Learned estimates of DFT results for known or invented materials (not first-principles results):

crystal & space group & functional & max. piezo charge constant d (shear mode) [pC/N] \\
\hline
MnGaAsO6 & P42nm & ML-r2SCAN+U and HSE06 & 0.80 \\
Cd4Y6O12Te & I-43m & ML-r2SCAN & 4.0 \\
HgBaS2 & P-4m2 & ML-r2SCAN+rVV10 and r2SCAN & 40 \\
LiZnTlGeP4 & I-4 & ML-r2SCAN & 5.7 \\
BaAg2ZrO4 & Imm2 & ML-r2SCAN+rVV10 and r2SCAN & 25.4 \\
LuNiSb & F-43m & ML-r2SCAN & 5.2 \\
Mg3CdTe4 & P-43m & ML-r2SCAN & 6.7 \\
Ba2Ca2SbAsO & I4mm & ML-r2SCAN+rVV10 and r2SCAN & 6.8 \\
Sr6(BP4O16)(PO4) & I-4c2 & ML-r2SCAN & 13.2 \\
Al6In4Ga10As11P9 & Pna21 & ML-r2SCAN & 1.66 \\
MgSe & P63mc & ML-r2SCAN & 13.1 \\
SrSbVO6 & P312 & ML-r2SCAN+U and PBEsol+U & 9.9 \\
Cs5Li10YSc2S12 & Pmc21 & ML-r2SCAN & 5.9 \\
HgCdS2 & I-42d & ML-r2SCAN+rVV10 and r2SCAN & 25.1 \\
Zn4Te3S & R3m & ML-r2SCAN & 1.67 \\
NaAlP2Se6 & R3 & ML-r2SCAN+rVV10 and r2SCAN & 6.7 \\